Estimates, from a fitted model

Columns: ML-estimated thermal conductivity [W/(m K)]; ML-estimated bulk modulus [GPa]; ML-estimated volume per atom V₀ [Å³ per atom]; ML-estimated Debye temperature [K]; ML-estimated Vickers hardness H_V [GPa]
CaZn(IrO3)2: 3.7 180 11.14 362 10
Ge0.94In0.06: 11 68 22.7 313 5.7
Ba2Sb2Te: 0.9 34 37.5 176 2.2
Sc0.2Yb1.8Si2O7: 4.2 150 12.40 500 10
CsFeSe2: 1.9 20 31.6 159 0.9
Ho2Si3N4O3 [P-421m]: 6.2 170 12.06 564 14
Sn3N3.84O0.16: 24 170 13.07 473 13
Sc3Nb4Cr3O19: 3.2 190 11.17 599 11
Mg0.9Ni0.1SiN2Yb0.02O0.03: 13 170 10.92 797 18
Al6Ba3Na2PtS14: 0.9 38 23.8 265 3.0
Sc0.88Yb1.12Si2O7: 4.7 160 12.10 549 11
Ba3AlN3: 1.3 54 21.7 241 4.0
ZnSnP1.8As0.2: 4.3 70 22.9 348 6.2
K5Rb2B7O14: 1.8 36 14.59 324 2.9
Na0.8Li0.2F: 7.6 50 11.62 502 0.8
Ga2HgPdBr9: 0.64 13 31.4 127 1.0